Sc2AuGe (P2_1/m), (10-1) surface
functional: ML-r2SCAN
surface energy: 1.10 J/m2

Ca4As2O (I4/mmm), As-on-O antisite, under the most favorable growth conditions for the defect
functional: ML-r2SCAN+rVV10 with HSE06 band edges
remark: further charges may be stable
formation energy with Fermi level in mid gap: 3.22 eV

P42/mnm TiO2(110) on P-3m1 CaZn2P2(0001)
functional: ML-r2SCAN+rVV10 with HSE06 band edges
valence offset (film less substrate): -2.91 eV

Na13PrBr10Cl6 (P-1), 300 K
functional: ML-r2SCAN+rVV10
isotopically pure lattice thermal conductivity: 0.76 W/(m K)

Ca0.5Pb0.5Zr0.75Ti0.25O3/K0.5Na0.5Ta0.25Nb0.75O3 interface grown on SrZrO3(001)
functional: an ML model of a dielectric-dependent hybrid with spin–orbit coupling
remark: this method failed a lab check
hole barrier from the first layer into the second: 0.70 eV

CsKMnF6 (R-3)
functional: ML-r2SCAN+U
electron effective mass: 14.5 m_e

Mn5Cd2 (Ibam)
functional: ML-r2SCAN
remark: without LO-TO splitting
highest zone-center phonon: 239 cm-1

Y3GaO6 (Ia-3)
functional: ML-HSE06
estimated band gap: 3.53 eV